* Mn2OsPt3 (P4/mmm): ML-r²SCAN imaginary part of the interband dielectric function at 5 eV 7.12